Machine-learning estimates, not calculations

Q: What does ML-estimated r2SCAN+rVV10 give for I4/mmm TiAl3 (112) grown on Pm-3m NdZn (100)?
A: The work of separation is 2.59 J/m^2.

Task: estimate the ML-estimated r2SCAN+rVV10 result for P4/mmm NbIr (110) grown on Pnma YCuS2 (100) (remark: this method failed a lab check: work of separation).
Answer: work of separation 2.01 J/m^2

Q: What does ML-estimated r2SCAN+rVV10 give for Al-terminated 312 MAX-type Ti3AlC2 (0001) covered by Ce (111) (remark: this method has passed no lab check, and failed one on pairs that react)?
A: The work of separation is 2.69 J/m^2.

Task: estimate the ML-estimated r2SCAN+rVV10 result for P6_3mc CdS (0001)B grown on P-3m1 Mg3Sb2 (0001).
Answer: work of separation 1.16 J/m^2

Q: What does ML-estimated r2SCAN+rVV10 give for Pnma Rb2ZnCl4 (001) grown on P6_3/mmc WSe2 (0001)?
A: The work of separation is 0.23 J/m^2.

Task: estimate the ML-estimated r2SCAN+rVV10 result for Fm-3m Th(100) on R-3m Y2C(10-14).
Answer: work of separation 2.03 J/m^2

Q: What does ML-estimated r2SCAN+rVV10 give for P-3m1 NiTe2 (0001) grown on P6_3mc MoN (11-20)?
A: The work of separation is 1.51 J/m^2.

Task: estimate the ML-estimated r2SCAN+rVV10 result for Pm-3m TbZn (110) grown on C2/m Ta2Te3 (20-1).
Answer: work of separation 1.41 J/m^2

Q: What does ML-estimated r2SCAN+rVV10 give for P63/mmc Nb2AlC(0001) on P63/mcm Y5Si3(0001)?
A: The work of separation is 3.43 J/m^2.

Q: What does ML-estimated r2SCAN+rVV10 give for Pnma PdSi (101) grown on I4_1/amd Mo2N (001)?
A: The work of separation is 2.62 J/m^2.

Task: estimate the ML-estimated r2SCAN+rVV10 result for I4_1md NbP (101) grown on R3m Ga3PO7 (11-20) (remark: this method failed a lab check: work of separation).
Answer: work of separation 2.23 J/m^2

Task: estimate the ML-estimated r2SCAN+rVV10 result for I4/mcm W5Si3 (101) grown on R-3 Mo3Te4 (10-11).
Answer: work of separation 2.1 J/m^2